Surrogate-model predictions

Formula, Functional, Remark, Work of separation [J/m²]
Ca(111) on N-ended TaN(10−12) (tungsten carbide structure), ML-estimated r2SCAN+rVV10, "this method has passed no lab check, and failed one on pairs that react", 2.7
platinum silicide (011) (Pnma)/Ti₃AlC(111) (Pm3̄m), ML-estimated r2SCAN+rVV10, -, 3.54
molybdenum phosphide (101̄1) (P6̄m2)/palladium monogermanide (011) (Pnma), ML-estimated r2SCAN+rVV10, -, 2.52
dimolybdenum boride (001) (I4/mcm)/HfSiS(001) (P4/nmm), ML-estimated r2SCAN+rVV10, -, 2.83
scandium phosphate (100) (I4₁/amd)/germanium dioxide (100) (P4₂/mnm), ML-estimated r2SCAN+rVV10, -, 0.29
S-terminated Ti₂SC(0001) with a lead(111) overlayer, ML-estimated r2SCAN+rVV10, "this method has passed no lab check, and failed one on pairs that react", 0.93
P6/mmm YSi2(10-11) on Pbca ZnAs(010), ML-estimated r2SCAN+rVV10, this method failed a lab check: work of separation, 1.14
TaNi₃(001) (Pmmn)/cadmium selenide (101̄0) (P6₃mc), ML-estimated r2SCAN+rVV10, this method failed a lab check: work of separation, 1.79
silver(111) (Fm3̄m)/zirconium silicon sulfide (001) (P4/nmm), ML-estimated r2SCAN+rVV10, -, 0.93
yttrium orthoaluminate (100) with a zirconium(0001) overlayer, ML-estimated r2SCAN+rVV10, this method failed a lab check: a work of adhesion's change between two substrates, 2.27
Pnma IrGe(011) on Fm-3m Ni(110), ML-estimated r2SCAN+rVV10, -, 3.61
silver(110) (Fm3̄m)/pentatantalum trisilicide (110) (I4/mcm), ML-estimated r2SCAN+rVV10, -, 2.87
indium monotelluride (100) (Fm3̄m)/sodium(100) (Im3̄m), ML-estimated r2SCAN+rVV10, -, 0.75
Pnma SrRuO3(010) on P21/c NdS2(010), ML-estimated r2SCAN+rVV10, this method failed a lab check: work of separation, 2.17
dizirconium silicide (211) (I4/mcm)/silver subfluoride (101̄0) (P3̄m1), ML-estimated r2SCAN+rVV10, -, 3.21
YGa₂(0001) (P6/mmm)/Y₆WO₁₂(101̄1) (R3̄), ML-estimated r2SCAN+rVV10, this method failed a lab check: work of separation, 1.9